A fitted model's guesses for known or invented materials:

With an ML model of a dielectric-dependent hybrid with spin–orbit coupling, we obtain for the Pb₀.₅Ba₀.₅TiO₃/potassium tantalate heterojunction on a (001) LaAlO₃ substrate (remark: this method failed a lab check) a conduction band offset of the second layer with respect to the first layer of 0.11 eV.

With an ML model of a dielectric-dependent hybrid with spin–orbit coupling, we obtain for the strontium zirconate/lead metastannate heterojunction on a (001) BaTiO₃ substrate (remark: this method failed a lab check) a conduction band offset of the second layer with respect to the first layer of -1.81 eV.

Calculations on the bismuth scandate/yttrium scandate heterojunction on a (001) SrTiO₃ substrate with an ML model of a dielectric-dependent hybrid with spin–orbit coupling (remark: this method failed a lab check) yield a conduction band offset of the second layer with respect to the first layer of 2.33 eV.

With an ML model of a dielectric-dependent hybrid with spin–orbit coupling, we obtain for PbHf0.75Ti0.25O3/KTaO3 on PbZr0.5Sn0.5O3(001) (remark: this method failed a lab check) a conduction band offset of the second layer with respect to the first layer of -0.54 eV.

With an ML model of a dielectric-dependent hybrid with spin–orbit coupling, we obtain for the lead metastannate/BiIn₀.₇₅Sc₀.₂₅O₃ heterojunction on a (001) SrZr₀.₂₅Sn₀.₇₅O₃ substrate (remark: this method failed a lab check) a conduction band offset of the second layer with respect to the first layer of 0.85 eV.

With an ML model of a dielectric-dependent hybrid with spin–orbit coupling, we obtain for SrHfO3/LaScO3 on PbHf0.5Sn0.5O3(001) (remark: this method failed a lab check) a conduction band offset of the second layer with respect to the first layer of 0.16 eV.

With an ML model of a dielectric-dependent hybrid with spin–orbit coupling, we obtain for the LaSc₀.₂₅Al₀.₇₅O₃/Na₀.₅K₀.₅NbO₃ heterojunction on a (001) CaSnO₃ substrate (remark: this method failed a lab check) a conduction band offset of the second layer with respect to the first layer of -2.91 eV.

With an ML model of a dielectric-dependent hybrid with spin–orbit coupling, we obtain for the BiGa₀.₂₅Al₀.₇₅O₃/lead titanate heterojunction on a (001) SrTiO₃ substrate (remark: this method failed a lab check) a conduction band offset of the second layer with respect to the first layer of -0.05 eV.